Machine-learning estimates, not calculations

When copper germanium telluride (010) on a ScRh<sub>3</sub>(100) substrate is calculated with surrogate r2SCAN+rVV10, the interface separation energy is 2.51 J m-2.
We ran surrogate r2SCAN+rVV10 on niobium diselenide (0001) on an YNiBi(110) substrate (remark: this method failed a lab check: work of separation) and found that its interface separation energy is 1.2 J m-2.
We ran surrogate r2SCAN+rVV10 on dinickel silicide (100) on a copper(I) chloride (110) substrate (remark: this method failed a lab check: work of separation) and found that its interface separation energy is 1.5 J m-2.
When silver aluminum sulfide (101) on a barium stannate (100) substrate is calculated with surrogate r2SCAN+rVV10, the interface separation energy is 1.48 J m-2.